Rough figures, taken from calculations and perturbed at random

diamond cubic Si (Fd-3m), substitutional Zn on the Si sublattice next to interstitial Ni by approximate HSE06 => binding energy of the 0 complex 1.31 eV
β-Ga2O3, F occupying one O site next to S substituting for O by approximate HSE06 => binding energy (positive if they attract) (between neutral defects) 0.05 eV
α-Al2O3 (R-3c), C on O's site next to F on O's site by approximate HSE06 => association energy for C_O(+1) + F_O(+1) → C_O–F_O(+2) -0.37 eV
hexagonal GaN, P at a site normally held by N paired with Al at a site normally held by Ga at nearest-neighbour distance by approximate HSE06 => binding energy for Al_Ga(0) + P_N(+1) → Al_Ga–P_N(+1) -0.38 eV
monoclinic HfO2, Cu at an interstitial site as a nearest neighbour of the Sn_Hf substitutional defect by approximate HSE06 (remark: some electrons of Sn_Hf–Cu_i(-3) may be the host's own; the host may rearrange around Sn_Hf–Cu_i(-3)) => association energy for Sn_Hf(-2) + Cu_i(-1) → Sn_Hf–Cu_i(-3) 0.12 eV
Hf0.5Zr0.5O2 in hafnia's polar orthorhombic form, with Hf and Zr in alternate (001) planes, Sc_Hf-Y_Hf complex by approximate HSE06 (remark: the host may rearrange around Sc_Hf–Y_Hf(+2); the host may rearrange around Sc_Hf(+1); the host may rearrange around Y_Hf(+1)) => energy gain upon Sc_Hf(+1) + Y_Hf(+1) → Sc_Hf–Y_Hf(+2) 1.02 eV
4H-SiC, F substituting for C in the first coordination shell of C on the Si sublattice by approximate HSE06 => energy released by the reaction C_Si(0) + F_C(-1) → C_Si–F_C(-1) 2.17 eV